compound, theory, remark, band offset CBM(second layer) − CBM(first layer) [eV]
"In₀.₃₇₅Ga₀.₆₂₅As₀.₂₅Sb₀.₇₅/AlₓGa₁₋ₓSb (x = 0.3125), coherently strained to (001)-oriented InAs₀.₆₂₅P₀.₃₇₅", ML-HSE06 + SOC, this method failed a lab check, 0.62